Machine-learning estimates for known or invented materials:

[ML-r2SCAN] amorphous Si₀.₈₈Y₀.₀₈Ta₀.₀₄O₁.₄₂N₀.₃₈ (remark: a learned potential made the glass): formation energy per atom = -2.51 eV atom⁻¹
[ML-r2SCAN] amorphous Si₀.₅₆Ta₀.₄₄O₁.₆₁N₀.₄ (remark: a learned potential made the glass): formation energy per atom = -2.47 eV atom⁻¹